# Values estimated by a neural network (not first-principles results)

| compound | theory | unrelaxed interfacial cleavage energy [J m⁻²] |
|---|---|---|
| single-layer Bi₂Se₃/Hf(10-10) | ML-r2SCAN+rVV10 | 5.54 |